These calculated values have been blurred a little, so none is exact

Formula, Symmetry, Case, Method, Remark, Result
wurtzite GaN, P63mc, Li at a site normally held by Ga and the In_Ga substitutional defect side by side, approximate HSE06, -, E(0/-1) − E_VBM 1 eV
monoclinic HfO2, -, Mg atom occupying a Hf site paired with a missing O atom, approximate HSE06, -, transition level for 0/-1 relative to the VBM 4.24 eV
A-type La2O3, -, Ge atom occupying a La site next to Zr on the La site, approximate HSE06, Ge_La–Zr_La(0) has rearranged away from the named sites; the host may rearrange around Ge_La–Zr_La(0), location of ε(0/-2) above the valence band edge 4.31 eV